This document contains no calculations or measurements, only machine-learned estimates of what each named method would give. Some random noise has been added.

Within the ML-predicted r2SCAN meta-GGA approximation, the segregation energy per dopant atom for a single P atom replacing Si where NbNi3 meets Si(111) (remark: an idealized interface) takes the value about -0.99 eV.
ML-predicted HSE06 hybrid DFT | a nearest-neighbor Ag_Si–Zn_i pair in O4SiZr (I41/amd) | association energy (neutral pair from neutral constituents, positive = bound) | 6.9 eV
Result for the Pd_i–Hf_Ge pair in Ge (germanium), ML-predicted HSE06 hybrid DFT level, binding energy (positive if they attract) (between neutral defects): about 1.13 eV.
For the pairing energy (neutral pair from neutral constituents, energy released on pairing) for the Al$_{\mathrm{Ge}}$-O$_{\mathrm{i}}$ complex in zinc blende SiGe (chemically ordered alloy), the ML-predicted HSE06 hybrid DFT value is 1.4 eV.
For reference, the ML-predicted HSE06 hybrid DFT binding energy of the added interstitial for Pt at an interstitial site held at a vacancy whose nearest neighbours include one Sn in elemental silicon-I (remark: all defects neutral) is 4.1 eV.
The segregation energy (dopant energy at the best interface site minus that inside the semiconductor) obtained with ML-predicted r2SCAN meta-GGA for interstitial Na at the interface that Si3Ge(001) forms with a-Ta0.8B0.2O2.3 (remark: an idealized interface; a learned potential made the glass) is about -3.8 eV.
The ML-predicted r2SCAN meta-GGA interfacial work of separation for Ru(0001) on β-silicon nitride-structured Si3N4(10-10) with O at an areal density of 10.2 nm^-2 where the two meet (remark: not checked against measurements) is 1.3 J m-2.
Applied to the As_Si substitutional defect at the boundary between Si(111) and a film of Ir (remark: an idealized interface), ML-predicted r2SCAN meta-GGA gives the minimum segregation energy (interface minus semiconductor interior, at the most favourable site) as -0.85 eV.
At the ML-predicted HSE06 hybrid DFT level, the E_b (neutral pair from neutral constituents, positive means attraction) for a calcium–vacancy defect pair (CaB–VN) in c-BN is 7.7 eV.
The predicted interstitial trapping energy for a single S interstitial added to the dopant-decorated vacancy Ge4V in diamond cubic Si (Fd-3m) (remark: all defects neutral), using ML-predicted HSE06 hybrid DFT, is 4.5 eV.
